Task: estimate the ML-DFT-r2SCAN result for largely disordered CuSr on a HfO2 substrate (remark: a learned potential made the glass; this method failed a lab check).
Answer: effective work function 3.33 eV

Q: What does ML-DFT-r2SCAN give for crystalline Ta3AlN4 on a HfSiO4 substrate, interfacial oxygen 2 nm⁻² (remark: a learned potential made the glass; this method failed a lab check)?
A: The effective work function is 4.83 eV.

Q: What does ML-DFT-r2SCAN give for Bi on a ZrO2 substrate (remark: a learned potential made the glass; this method failed a lab check)?
A: The effective work function is 4.38 eV.

Q: What does ML-DFT-r2SCAN give for Mo3Sr on a ZrO2 substrate (remark: a learned potential made the glass; this method failed a lab check)?
A: The effective work function is 3.54 eV.

Task: estimate the ML-DFT-r2SCAN result for V3Bi on a SiO2 substrate (remark: a learned potential made the glass; this method failed a lab check).
Answer: effective work function 4.16 eV

Q: What does ML-DFT-r2SCAN give for Mg3Be on an Al2O3 substrate, interfacial oxygen 2 nm⁻² (remark: a learned potential made the glass; this method failed a lab check)?
A: The effective work function is 3.35 eV.

Task: estimate the ML-DFT-r2SCAN result for crystalline AlN on a HfO2 substrate, interfacial oxygen 4.5 nm⁻² (remark: a learned potential made the glass; this method failed a lab check).
Answer: effective work function 4.19 eV

Q: What does ML-DFT-r2SCAN give for crystalline Mo3NbC4 on amorphous HfSiO4 with 7 O/nm² between them (remark: a learned potential made the glass; this method failed a lab check)?
A: The effective work function is 4.77 eV.

Task: estimate the ML-DFT-r2SCAN result for crystalline W3TaC4 on a ZrO2 substrate (remark: a learned potential made the glass; this method failed a lab check).
Answer: effective work function 4.04 eV

Task: estimate the ML-DFT-r2SCAN result for LuSn on a HfO2 substrate, interfacial oxygen 2 nm⁻² (remark: a learned potential made the glass; this method failed a lab check).
Answer: effective work function 3.45 eV

Q: What does ML-DFT-r2SCAN give for Tc3Ta on a HfO2 substrate (remark: a learned potential made the glass; this method failed a lab check)?
A: The effective work function is 3.98 eV.

Q: What does ML-DFT-r2SCAN give for AlAu on amorphous HfO2 with 4.5 O/nm² between them (remark: a learned potential made the glass; this method failed a lab check)?
A: The effective work function is 3.87 eV.

Task: estimate the ML-DFT-r2SCAN result for crystalline PtCr on an Al2O3 substrate (remark: a learned potential made the glass; this method failed a lab check).
Answer: effective work function 4.82 eV

Q: What does ML-DFT-r2SCAN give for TaZr on a SiO2 substrate (remark: a learned potential made the glass; this method failed a lab check)?
A: The effective work function is 3.72 eV.

Q: What does ML-DFT-r2SCAN give for crystalline Hf3YC4 on amorphous Al2O3 (remark: a learned potential made the glass; this method failed a lab check)?
A: The effective work function is 3.65 eV.

Task: estimate the ML-DFT-r2SCAN result for IrPd on a ZrO2 substrate (remark: a learned potential made the glass; this method failed a lab check).
Answer: effective work function 4.77 eV

Task: estimate the ML-DFT-r2SCAN result for largely disordered Lu on an Al2O3 substrate, interfacial oxygen 4.5 nm⁻² (remark: a learned potential made the glass; this method failed a lab check).
Answer: effective work function 3.23 eV

Task: estimate the ML-DFT-r2SCAN result for IrLu on a HfSiO4 substrate (remark: a learned potential made the glass; this method failed a lab check).
Answer: effective work function 3.88 eV

Task: estimate the ML-DFT-r2SCAN result for BiY on an Al2O3 substrate (remark: a learned potential made the glass; this method failed a lab check).
Answer: effective work function 3.44 eV

Task: estimate the ML-DFT-r2SCAN result for crystalline Lu on an Al2O3 substrate, interfacial oxygen 4.5 nm⁻² (remark: a learned potential made the glass; this method failed a lab check).
Answer: effective work function 3.22 eV

Task: estimate the ML-DFT-r2SCAN result for crystalline Nb3MoC4 on amorphous Al2O3 with 4.5 O/nm² between them (remark: a learned potential made the glass; this method failed a lab check).
Answer: effective work function 4.31 eV

Q: What does ML-DFT-r2SCAN give for crystalline W3YN4 on amorphous ZrO2 with 2 O/nm² between them (remark: a learned potential made the glass; this method failed a lab check)?
A: The effective work function is 3.77 eV.

Q: What does ML-DFT-r2SCAN give for crystalline Pt3Ag on amorphous HfO2 (remark: a learned potential made the glass; this method failed a lab check)?
A: The effective work function is 5.14 eV.

Task: estimate the ML-DFT-r2SCAN result for Mo3Fe on a SiO2 substrate (remark: a learned potential made the glass; this method failed a lab check).
Answer: effective work function 4.07 eV